# Estimates from a network trained on simulations for real and hypothetical materials

At the ML-r²SCAN level, V₇Cr₇Ga₈ReSi (space group #15) shows an incompressibility of 125 GPa.
At the ML-r²SCAN level, La₂Ag₄Zn₃In (space group #115) shows an incompressibility of 74 GPa.
At the ML-r²SCAN level, Sc₃NbNi₄Mo₃N₂ (space group #2) shows an incompressibility of 195 GPa.
According to ML-r²SCAN, Sr₄Ca₂W₅Au (space group #63) has an incompressibility of 39.5 GPa.